Neural-network predictions for possibly hypothetical materials (not calculations):

Within ML-HSEsol, K3Li3Tl2Sb2Se7 (R-3m) is found to have a predicted electronic band gap of 1.61 eV.

Within ML-r²SCAN+U, Be4MnO5 (P3m1) (at 300 K) is found to have an isotope-pure lattice thermal conductivity (LTC) of 39 W/m-K.

PdS2 monolayer on a Nb (110) electrode was studied in ML-r²SCAN+rVV10, where its unrelaxed work of separation W_sep equals 6.21 J/m2.

Within ML-r²SCAN+rVV10, the (0 0 1) face of triclinic CsSe3S3 (P-1, triclinic) (from the bulk band edges) is found to have a VBM depth below vacuum of 4.58 eV.